{"formula": "Ni3Ag on amorphous ZrO2", "xc": "ML-r²SCAN", "remark": "a learned potential made the glass", "unrelaxed work of separation [J m-2]": 1.07}
{"formula": "Mo(K) alloy at 500 K", "xc": "ML-r²SCAN", "ΔG_seg at grain boundaries [eV]": -2.30}
{"formula": "β-Al0.75In0.5Ga0.75O3/β-Al1.25In0.5Ga0.25O3 on β-Ga2O3(001)", "xc": "an ML model of a dielectric-dependent hybrid + spin-orbit coupling", "remark": "this method failed a lab check", "conduction band lineup (β-Al1.25In0.5Ga0.25O3 measured from β-Al0.75In0.5Ga0.75O3) [eV]": 0.40}
{"formula": "silver gallium indium sulfide AgGaIn2S4", "sg": "P-1", "xc": "ML-r²SCAN", "high-frequency dielectric constant": 7.17}
{"formula": "RbHgSbS3", "sg": "P21/m", "case": "(001) surface plane, from the bulk band edges", "xc": "ML-HSE", "ionization energy [eV]": 4.84}
{"formula": "junction between Si0.8125Ge0.0625Sn0.125 and InPSb (31.25% Sb), pseudomorphic on Si(001)", "xc": "ML-HSE06 + spin-orbit coupling", "remark": "this method failed a lab check", "valence band lineup (Si0.8125Ge0.0625Sn0.125 measured from InP0.6875Sb0.3125) [eV]": -0.48}
{"formula": "molybdenum aluminum nitride Mo3Al2N", "sg": "P4132", "case": "(210) surface plane", "xc": "ML-r2SCAN+rVV10", "electron work function [eV]": 4.30}
{"formula": "Zr2B2C", "sg": "R-3m", "xc": "ML-r²SCAN", "predicted band gap [eV]": 0.00}
{"formula": "Al6Sn7Si3P12", "sg": "R3", "case": "temperature: 300", "xc": "ML-r2SCAN+rVV10", "Tr(κ_L)/3 of the isotopically pure material at 300 K (BTE, r2SCAN functional) [W m⁻¹ K⁻¹]": 16.5}
{"formula": "gallium plutonium sulfide Ga2PuS5", "sg": "Pnma", "case": "(001) surface plane, from the bulk band edges", "xc": "ML-r²SCAN", "ionization energy [eV]": 6.33}
{"formula": "CaO(100)/InP(110) interface", "xc": "ML-r2SCAN+rVV10", "remark": "this method failed a lab check", "ideal work of separation [J m-2]": 0.50}
{"formula": "La6MnGe2S14", "sg": "P3", "xc": "ML-r²SCAN", "shear modulus μ [GPa]": 32.1}
{"formula": "tantalum silver nitride Ta4AgN2", "sg": "P-3m1", "xc": "ML-r²SCAN", "bulk elastic modulus [GPa]": 238}
{"formula": "BiOF(001)/FeP2(101) heterojunction", "xc": "ML-r2SCAN+rVV10 with HSE06 band edges", "valence band lineup (BiOF measured from FeP2) [eV]": -2.79}
{"formula": "amorphous SiAsSbTe (atomic ratio Si:As:Sb:Te = 8:23:24:45)", "xc": "an ML model of a learned potential", "ρ [g cm⁻³]": 5.45}
{"formula": "dimagnesium germanide (Mg2Ge)", "sg": "Fm-3m", "case": "B atom occupying a Ge lattice site (B_Ge), under the most favorable growth conditions for the defect", "xc": "ML-r2SCAN with HSE06 band edges", "remark": "further charges may be stable", "formation energy ΔE_f with the Fermi level at the center of the bandgap [eV]": 1.35}